A fitted model's guesses for materials that may not exist

[an ML model of a dielectric-dependent hybrid + SOC] β-Ga2O3/β-Al1.5In0.5O3 on β-In0.25Ga1.75O3(−201) (remark: this method failed a lab check): conduction-band offset (second layer minus the first layer) = 1.08 eV